# Approximate values from a learned model (not first-principles results)

We ran ML-r2SCAN+rVV10 with HSE06 band edges on the MgB$_{9}$N (0001)/InGaSb$_{2}$ (100) [zincblende (110)] heterointerface, lattice match 2 and found that its valence offset (film less substrate) is -0.8 eV.
When the Cr$_{22}$N$_{15}$(010) surface [Pmmn, No. 59] is calculated with ML-r2SCAN, the surface energy is 1.9 J/m².
We ran ML-r2SCAN+rVV10 on single-layer WSSe (Se side down) in contact with TiTe$_{2}$ and found that its unrelaxed work of separation is 0.3 J/m².
We ran ML-r2SCAN on Th$_{2}$ZnOs$_{3}$ [R$\bar{3}$m, No. 166] and found that its estimated band gap is 0.0 eV.